Approximate values from a learned model for known or invented materials:

Calculations on an amorphous ZrTiO$_4$/WS$_2$ monolayer stack with ML-r2SCAN with hybrid band edges (remark: a learned potential made the glass; this method failed a lab check) yield a conduction band offset (barrier for electrons) of 0.56 eV.
With ML-r2SCAN with hybrid band edges, we obtain for an amorphous Al$_{0.9}$Sc$_{0.1}$O$_{1.5}$/WS$_2$ monolayer stack (remark: a learned potential made the glass; this method failed a lab check) a conduction band offset (barrier for electrons) of 1.93 eV.
Calculations on an amorphous Ba$_2$Nd$_2$O$_5$/GaN stack with ML-r2SCAN with hybrid band edges (remark: a learned potential made the glass; this method failed a lab check; 4f levels left out) yield a conduction band offset (barrier for electrons) of 1.12 eV.
With ML-r2SCAN with hybrid band edges, we obtain for an amorphous Ca$_{0.9}$Al$_{0.1}$O$_{1.05}$/4H-SiC stack (remark: a learned potential made the glass; this method failed a lab check) a conduction band offset (barrier for electrons) of -0.38 eV.
With ML-r2SCAN with hybrid band edges, we obtain for an amorphous Be$_{0.8}$Al$_{0.2}$O$_{1.1}$/GaN stack (remark: a learned potential made the glass; this method failed a lab check) a conduction band offset (barrier for electrons) of 2.99 eV.
With ML-r2SCAN with hybrid band edges, we obtain for an amorphous Ba$_{0.6}$Zr$_{0.4}$O$_{1.4}$/4H-SiC stack (remark: a learned potential made the glass; this method failed a lab check) a conduction band offset (barrier for electrons) of 0.10 eV.
Calculations on an amorphous Be$_{0.6}$Ta$_{0.4}$O$_{1.6}$/4H-SiC stack with ML-r2SCAN with hybrid band edges (remark: a learned potential made the glass; this method failed a lab check) yield a conduction band offset (barrier for electrons) of 0.65 eV.
With ML-r2SCAN with hybrid band edges, we obtain for amorphous Sr0.9Si0.1O1.1 on Si (remark: a learned potential made the glass; this method failed a lab check) a conduction band offset (barrier for electrons) of 1.07 eV.
With ML-r2SCAN with hybrid band edges, we obtain for an amorphous Zr$_{0.8}$Y$_{0.2}$O$_{1.63}$N$_{0.18}$/Ge stack (remark: a learned potential made the glass; this method failed a lab check) a conduction band offset (barrier for electrons) of 1.95 eV.
With ML-r2SCAN with hybrid band edges, we obtain for an amorphous Hf$_{0.7}$Nb$_{0.3}$O$_{2.15}$/MoS$_2$ monolayer stack (remark: a learned potential made the glass; this method failed a lab check) a conduction band offset (barrier for electrons) of 1.34 eV.
Calculations on an amorphous In$_2$O$_3$/AlGaAs$_2$ stack with ML-r2SCAN with hybrid band edges (remark: a learned potential made the glass; this method failed a lab check) yield a conduction band offset (barrier for electrons) of -1.85 eV.
Calculations on an amorphous Hf$_{0.8}$Ti$_{0.2}$O$_{1.71}$N$_{0.19}$/4H-SiC stack with ML-r2SCAN with hybrid band edges (remark: a learned potential made the glass; this method failed a lab check) yield a conduction band offset (barrier for electrons) of 0.15 eV.
With ML-r2SCAN with hybrid band edges, we obtain for amorphous Zn0.9Er0.1O1.05 on 4H-SiC (remark: a learned potential made the glass; this method failed a lab check; 4f levels left out) a conduction band offset (barrier for electrons) of -1.75 eV.
Calculations on amorphous Al0.6Si0.4O1.46N0.16 on GaN with ML-r2SCAN with hybrid band edges (remark: a learned potential made the glass; this method failed a lab check) yield a conduction band offset (barrier for electrons) of 3.19 eV.
With ML-r2SCAN with hybrid band edges, we obtain for an amorphous B$_{0.6}$Hf$_{0.4}$O$_{1.24}$N$_{0.31}$/4H-SiC stack (remark: a learned potential made the glass; this method failed a lab check) a conduction band offset (barrier for electrons) of 1.48 eV.
With ML-r2SCAN with hybrid band edges, we obtain for an amorphous Pr$_{0.6}$Zr$_{0.4}$O$_{1.24}$N$_{0.31}$/4H-SiC stack (remark: a learned potential made the glass; this method failed a lab check; 4f levels left out) a conduction band offset (barrier for electrons) of 0.00 eV.